Estimated by a model fitted to DFT

Compound	Symmetry	System	Method	Remark	Result
α-quartz SiO2	-	fluorine-copper pair (F_O–Cu_i)	ML-estimated DFT-HSE06	-	binding energy E_b for E_F at the VBM (energy released on pairing) -1.83 eV
4H-SiC	P63mc	Si on C's site next to a vacancy of C	ML-DFT-HSE06	-	binding energy E_b for neutral pair from neutral constituents (energy released on pairing) 1.21 eV
m-HfO2	-	iodine-cobalt pair (I_O–Co_i)	estimated DFT-HSE06	-	binding energy E_b for (I_O–Co_i)^{+1} from I_O^{+1} + Co_i^{0} (energy released on pairing) 0.38 eV
Ge	-	cadmium-zinc pair (CdGe–ZnGe)	estimated DFT-HSE06	-	binding energy E_b for neutral pair from neutral constituents (energy released on pairing) -0.04 eV
2H-WSe2	No. 194	oxygen-strontium pair (OSe–SrW)	surrogate DFT-HSE06	-	binding energy E_b for E_F at the CBM (energy released on pairing) 0.95 eV
theta-Al2O3	No. 12	tin-copper pair (Sn_Al–Cu_i)	ML-predicted DFT-HSE06	shallow levels aren't counted	(+3/+2) defect level above the top of the valence band 1.47 eV
ordered crystalline InGaZnO4	-	Fe_i diffusion, net charge 0	ML-estimated DFT-r2SCAN	-	migration barrier 0.57 eV
cubic Sc2O3	No. 206	antimony-chromium pair (Sb_Sc–Cr_i)	estimated DFT-HSE06	shallow levels aren't counted	(+5/+4) defect level above the top of the valence band 1.35 eV
cubic In2O3	-	carbon-nickel pair (CO–NiIn)	ML-DFT-HSE06	shallow levels aren't counted	(+3/+1) defect level above the top of the valence band 2.57 eV
Au	-	He_i diffusion	ML-DFT-r2SCAN	-	migration barrier 0.16 eV
CdTe (cadmium telluride)	-	cadmium-site calcium next to the vanadium interstitial	ML-DFT-HSE06	-	binding energy E_b for neutral pair from neutral constituents (energy released on pairing) 0.12 eV
orthorhombic Si2N2O	-	F_i diffusion, singly positive	ML-DFT-HSE06	-	migration barrier 1.73 eV
WC-type TaN	-	diffusion of nitrogen-site tellurium via nitrogen vacancies	estimated DFT-r2SCAN	-	migration barrier 5.29 eV
GaAs (gallium arsenide)	-	arsenic-tin pair (AsGa–SnGa)	ML-predicted DFT-HSE06	-	binding energy E_b for (As_Ga–Sn_Ga)^{+3} from As_Ga^{+2} + Sn_Ga^{+1} (energy released on pairing) -0.58 eV
rutile TiO2	P42/mnm	Be on Ti's site next to Mo on Ti's site	estimated DFT-HSE06	shallow levels aren't counted	acceptor ionization energy (0/−1) 2.45 eV
monoclinic ZrO2	-	indium-tantalum pair (InZr–TaZr)	ML-predicted DFT-HSE06	shallow levels aren't counted	(0/−1) defect level below the bottom of the conduction band 0.42 eV
monoclinic HfZrO4 (hafnium zirconium oxide)	No. 7	aluminum-tungsten pair (AlZr–WHf), ordered alloy	estimated DFT-HSE06	shallow levels aren't counted	(−4/−5) defect level above the top of the valence band 5.4 eV
ZrSiO4	I41/amd	Sr on Zr's site next to Ti on Zr's site	ML-estimated DFT-HSE06	-	binding energy E_b for (Sr_Zr–Ti_Zr)^{0} from Sr_Zr^{0} + Ti_Zr^{0} (energy released on pairing) 0.49 eV
α-quartz GeO2	-	C_i diffusion, net charge 0	ML-predicted DFT-HSE06	-	migration barrier 2.13 eV
wurtzite BeO	P63mc	Zn on Be's site next to interstitial Fe	ML-estimated DFT-HSE06	shallow levels aren't counted	(0/−1) defect level below the bottom of the conduction band 1.47 eV
ceria (CeO2)	-	potassium-vacancy pair (KCe–VO)	surrogate DFT-HSE06	shallow levels aren't counted	(+1/−1) defect level above the top of the valence band 0.98 eV
rhombohedral LaAlO3	No. 167	boron-iron pair (B_La–Fe_i)	ML-DFT-HSE06	shallow levels aren't counted	(+2/+1) defect level above the top of the valence band 2.56 eV
YOF	R-3m	Ti migration by the interstitial mechanism, rhombohedral, charge +2	ML-DFT-r2SCAN	-	migration barrier 1.74 eV
diamond cubic Si	Fd-3m	Bi on Si's site next to interstitial Cu	surrogate DFT-HSE06	shallow levels aren't counted	(+1/0) defect level above the top of the valence band 0.81 eV
monoclinic Ga2O3	-	nitrogen-oxygen pair (N_i–O_i)	ML-predicted DFT-HSE06	-	binding energy E_b for (N_i–O_i)^{-3} from N_i^{-1} + O_i^{-2} (energy released on pairing) 0.04 eV
rutile SnO2	-	chlorine-gallium pair (ClO–GaSn)	ML-estimated DFT-HSE06	-	binding energy E_b for E_F at the CBM (energy released on pairing) 1.12 eV
AlN (aluminum nitride)	-	lanthanum-oxygen pair (LaAl–ON)	surrogate DFT-HSE06	-	binding energy E_b for (La_Al–O_N)^{+1} from La_Al^{0} + O_N^{+1} (energy released on pairing) 0.74 eV
β-Si3N4	-	germanium-sulfur pair (GeSi–SN)	ML-DFT-HSE06	-	binding energy E_b for E_F at midgap (energy released on pairing) 0.13 eV
InP (indium phosphide)	-	copper-sulfur pair (CuIn–SP)	surrogate DFT-HSE06	-	binding energy E_b for E_F at the VBM (energy released on pairing) 0.39 eV
garnet Y3Al5O12	-	Ga_i diffusion, singly positive	estimated DFT-r2SCAN	-	migration barrier 0.73 eV
zinc-blende SiGe	F-43m	N on Si's site next to a vacancy of Ge, an ordered alloy	estimated DFT-HSE06	shallow levels aren't counted	(−1/−2) defect level below the bottom of the conduction band 0.23 eV
GaN (gallium nitride)	-	tungsten-lithium pair (W_Ga–Li_i)	ML-estimated DFT-HSE06	-	binding energy E_b for E_F at the VBM (energy released on pairing) -1.36 eV